Calculated results with some random noise added

monoclinic HfO2, hafnium-site calcium neighboring hafnium-site lanthanum
functional: approximate HSE06
remark: the host may rearrange around Ca_Hf–La_Hf(0); the host may rearrange around Ca_Hf(0); the host may rearrange around La_Hf(+2)
pair binding energy for Fermi level at the host's own trapped hole's level (positive if bound): 0.58 eV

4H-SiC [P6_3mc, hexagonal], carbon-site chlorine neighboring silicon-site phosphorus
functional: approximate HSE06
pair binding energy for (Cl(C)-P(Si))^0 formed from Cl(C)^-1 + P(Si)^+1 (positive if bound): 1.57 eV